Source of all values: a machine-learned model estimating the named method's output, not calculations or measurements. Some random noise has been added.

The short answer is that the surrogate HSE06 binding energy (drop in energy from two distant neutral defects to one neutral pair) for the Mg_Si substitutional defect paired with the Nb interstitial at nearest-neighbour distance in SiC (P63mc) is 4.2 eV.
The value we adopt for the surrogate HSE06 binding energy (energy released when two neutral defects form a neutral pair) of the nearest-neighbour configuration of an extra B atom between lattice sites and W occupying one Al site in θ-Al2O3 is about 1.8 eV.
For the TiAl(101)/AlF3(01-12) (rhombohedral trifluoride structure) stack with 0.50 ML of O between the layers (remark: this method failed a lab check: a work of adhesion's change between two substrates), the impurity-modified work of separation expected from surrogate r2SCAN+rVV10 is 0.6 J/m².
System: S substituting for N and substitutional Na on the Si site on neighbouring sites in Si3N4 (P63/m); functional: surrogate HSE06; pair binding energy (neutral charge states, negative if unbound): 6.98 eV.
We consider the Li_i defect at the buried interface of ZrGe-covered Si(001) (remark: an idealized interface), for which the surrogate r2SCAN interfacial segregation energy is -1.59 eV.
Using surrogate r2SCAN+rVV10, we find that the relaxed adhesion energy (work per area to split the interface, minimized over which surface keeps the impurity) for NiAl(110) on WB(112) (α-MoB structure) with 2.6 C atoms per square nanometre trapped beneath the film (remark: this method has passed no lab check, and failed one on pairs that react) is 3.2 J/m².
Estimated relaxed film-substrate work of separation for Ti(0001) on AlF3(10-10) (rhombohedral trifluoride structure) with an amount of F equivalent to 0.38 ML between them (remark: not checked against measurements) (surrogate r2SCAN): 0.9 J/m2.
For the defect-pair binding energy of substitutional H on the C site and Se on the C sublattice side by side in 3C-SiC (remark: all defects neutral), surrogate HSE06 yields 2.99 eV.
The surrogate HSE06 number for the pairwise binding energy of Li substituting for Si in the first coordination shell of Mo on a host lattice site in silicon (remark: all defects neutral) is 2.2 eV.
Within the surrogate HSE06 approximation, the pairing energy (isolated neutral defects minus neutral pair, positive if bound) for the nearest-neighbour pair of Y on the Ge sublattice and the N interstitial in Ge (Fd-3m) takes the value 2.1 eV.
The surrogate HSE06 number for the neutral-pair binding energy of the nearest-neighbour pair of the Fe-on-Si substitution and a single Al atom replacing Ge in SiGe, ordered as zinc blende (the real alloy is random) is about 0.5 eV.
[surrogate HSE06] The binding energy (neutral pair relative to its separate neutral parts, positive if bound) for θ-Al2O3 with substitutional Pt on the Al site sitting right next to a single Pd interstitial is about 1.1 eV.
Surrogate HSE06 predicts the defect binding energy (pair and separate parts all uncharged, positive means bound) for rhombohedral LaAlO3 containing an interstitial Cu atom and the In_La substitutional defect as nearest neighbours to be about 2.50 eV.
